At the ML-DFT-r2SCAN level, Hf5Ga3 in contact with InAlAs2(001) shows an interfacial energy γ of -0.02 J m⁻².